All results below come from a machine-learned surrogate that estimates what the named method would give; none is a calculation or measurement. Some random noise has been added.

Question: For Bi(0001) on anti-CdI2-type Ta2C(01-12) with Cl at a dose of 2.9e14 cm^-2 between them (remark: not checked against measurements), what is the relaxed work of separation (cost per unit area of detaching the film, with the impurity on the more favourable face) in ML-r2SCAN? Answer: about 0.78 J/m^2.
Our ML-r2SCAN estimate of the impurity-modified work of separation for an interface holding an amount of O equivalent to 0.71 ML between Rh(111) and Pt-terminated delafossite-type PtCoO2(0001) (remark: not checked against measurements) is 2.3 J/m^2.
In the ML-r2SCAN+rVV10 description of Sn(100) on tugarinovite-type MoO2(100) with a sheet density of 7.3e14 S atoms per cm² trapped beneath the film (remark: this method has passed no lab check, and failed one on pairs that react), the relaxed work of separation is 1.3 J/m^2.
Going by ML-r2SCAN, the relaxed separation work (lower of the values for leaving the impurity on the film or on the substrate) for the interface between Be(0001) and rutile-type MgF2(101) containing 9.8 Al atoms per square nanometre (remark: not checked against measurements) should be 0.2 J/m^2.
